Surrogate-model predictions for known or invented materials.

indium in copper at 500 K | ML-r2SCAN | segregation free energy at grain boundaries (ΔF_seg): -0.6 eV
barium in gold at 600 K | ML-r2SCAN | segregation free energy at grain boundaries (ΔF_seg): -1.6 eV
La in Ir at 600 K | ML-r2SCAN | segregation free energy at grain boundaries (ΔF_seg): -2.2 eV
rhodium in palladium at 400 K | ML-r2SCAN | segregation free energy at grain boundaries (ΔF_seg): -0.1 eV